Machine-learning estimates, not calculations

estimated HSE06 gives Ba substituting for Ga as a nearest neighbour of one Mn atom in place of a host Ga atom in wurtzite GaN (remark: shallow levels aren't counted) a ε(-1/-2) above the valence band maximum of 2.49 eV.

ML-estimated HSE06 gives a complex of a carbon atom occupying a sulfur site and a magnesium atom occupying a molybdenum site in bulk 2H-MoS2 (remark: shallow levels aren't counted) a ε(-1/-2) above the valence band maximum of 0.9 eV.

ML-predicted HSE06 predicts that the Hf_Al-Ta_Al complex in θ-Al2O3 (remark: shallow levels aren't counted) has a ε(+2/+1) referenced to the valence band edge of 4.13 eV.

ML-estimated HSE06 predicts that Se on O's site next to Ta on Sn's site in rutile SnO2 (P42/mnm) (remark: shallow levels aren't counted) has an energy of the +5/+3 transition above the valence band top of 0.31 eV.

ML-predicted HSE06 gives the nearest-neighbour configuration of substitutional As on the O site and the Ta-on-Hf substitution in monoclinic HfO2 (P21/c) (remark: shallow levels aren't counted) a +6/+4 ionization level above the VBM of 1.43 eV.

ML-estimated HSE06 gives Sc on Ge's site next to Ti on Ge's site in alpha-quartz GeO2 (remark: shallow levels aren't counted) a thermodynamic +2/+1 level above the valence band of 0.2 eV.

ML-predicted HSE06 gives Al on Zr's site next to interstitial Mn in HfZrO4 (Pc) (an ordered alloy) (remark: shallow levels aren't counted) a transition level above valence band (+1/0) of 3.22 eV.

ML-HSE06 gives a nearest-neighbor pair of a Ni interstitial and Al at a Zn site in zinc-blende ZnTe (remark: shallow levels aren't counted) a +2/+1 ionization level above the VBM of 0.13 eV.

ML-HSE06 predicts that the first-neighbour pair formed by the Ti_Al substitutional defect and Zr substituting for Al in rhombohedral LaAlO3 (remark: shallow levels aren't counted) has a +1/0 level relative to the VBM of 5.23 eV.

ML-HSE06 gives a K atom at an interstitial site beside Na at a Si site in β-Si3N4 (P63/m) (remark: shallow levels aren't counted) a E(+1/0) − E_VBM of 0.43 eV.

estimated HSE06 predicts that the O vacancy paired with interstitial Li in β-Ga2O3 (C2/m) (remark: shallow levels aren't counted) has a transition level above valence band (+3/+1) of 2.39 eV.

ML-estimated HSE06 gives indium on the yttrium site paired with silicon substituting for yttrium in cubic Y2O3 (Ia-3) (remark: shallow levels aren't counted) a +2/+1 thermodynamic level (from VBM) of 0.72 eV.

ML-estimated HSE06 gives the Ni_i defect and the N_i defect side by side in diamond cubic Si (remark: shallow levels aren't counted) a transition level above valence band (+1/0) of 0.5 eV.

estimated HSE06 predicts that an interstitial K atom and the P_Al substitutional defect side by side in wurtzite AlN (remark: shallow levels aren't counted) has a ε(+3/+1) − E_V of 3.07 eV.

ML-estimated HSE06 predicts that the Hf_In-W_In pair in In0.5Ga0.5As, with In and Ga in alternate (001) planes (the real alloy is mostly random) (remark: shallow levels aren't counted) has a +2/+1 charge-state transition energy above the VBM of 0.63 eV.

estimated HSE06 gives the C_Si substitutional defect next to Ti occupying one Si site in 4H-SiC (remark: shallow levels aren't counted) a 0/-1 thermodynamic level (from VBM) of 2.83 eV.

ML-HSE06 gives Hf substituting for B as a nearest neighbour of a single Ti atom replacing B in c-BN (remark: shallow levels aren't counted) a ε(0/-1) − E_V of 5.15 eV.

surrogate HSE06 gives the 1NN complex of one Ga atom in place of a host Ti atom with As on the O sublattice in anatase TiO2 (remark: shallow levels aren't counted) a thermodynamic 0/-2 level above the valence band of 2.64 eV.

surrogate HSE06 gives the Mn interstitial adjacent to N substituting for O in fluorite CeO2 (remark: shallow levels aren't counted) a 0/-1 level relative to the VBM of 3.25 eV.

ML-HSE06 gives the Ge_La substitutional defect adjacent to an extra Mn atom between lattice sites in A-La2O3 (remark: shallow levels aren't counted) a -2/-3 ionization level above the VBM of 4.65 eV.

surrogate HSE06 gives a nearest-neighbor pair of an Au_C substitution and Al on the C site in diamond (remark: shallow levels aren't counted) an energy of the -1/-2 transition above the valence band top of 3.3 eV.

ML-HSE06 predicts that a Ti_Mg substitution beside P replacing an O atom in rock-salt MgO (remark: shallow levels aren't counted) has a +1/0 level, VBM-referenced of 4.02 eV.

ML-HSE06 predicts that Sb on the Zn site paired with a Ta_Zn substitution in cubic ZnS (remark: shallow levels aren't counted) has a thermodynamic charge transition level (+1/0) from the valence band of 2.05 eV.

ML-HSE06 predicts that the Ag-on-Ti substitution directly beside Be on the Ti sublattice in tetragonal SrTiO3 (I4/mcm) (remark: shallow levels aren't counted) has a transition level for -3/-5 relative to the VBM of 1.54 eV.

surrogate HSE06 gives a nearest-neighbor pair of an extra, interstitial Cu atom and Zn at a Si site in α-quartz SiO2 (remark: shallow levels aren't counted) a -1/-3 charge-state transition energy above the VBM of 7.46 eV.

estimated HSE06 predicts that the first-neighbour pair formed by one Ta atom in place of a host W atom and the Si-on-W substitution in 2H-WSe2 (P63/mmc) (remark: shallow levels aren't counted) has a ε(0/-1) − E_V of 0.07 eV.

ML-HSE06 gives a complex of an oxygen vacancy and an iron atom at an interstitial site in bixbyite In2O3 (Ia-3) (remark: shallow levels aren't counted) a location of ε(+4/+3) above the valence band edge of 1.21 eV.

ML-estimated HSE06 predicts that a complex of a Sb atom occupying a Ga site and a H interstitial in InGaZnO4 (P2/m) (an ordered alloy) (remark: shallow levels aren't counted) has a E(+3/+1) − E_VBM of 2.83 eV.

estimated HSE06 predicts that the O_Si-P_Si complex in zinc-blende SiGe (F-43m) (an ordered alloy) (remark: shallow levels aren't counted) has a +2/+1 charge-state transition energy above the VBM of 0.01 eV.

ML-predicted HSE06 gives the H interstitial with one K atom in an interstitial position as its nearest neighbour in diamond-cubic Ge (remark: shallow levels aren't counted) a ε(+2/0) above the valence band maximum of 0.04 eV.

ML-estimated HSE06 predicts that a complex of Ga in place of one Hf atom and a Sn atom occupying a Si site in HfSiO4 (I41/amd) (remark: shallow levels aren't counted) has a +1/0 ionization level above the VBM of 0.4 eV.

ML-estimated HSE06 gives a nearest-neighbor pair of a Cl atom at an interstitial site and a Ta_Ga substitution in zinc-blende GaP (remark: shallow levels aren't counted) a transition level above valence band (+1/0) of 1.17 eV.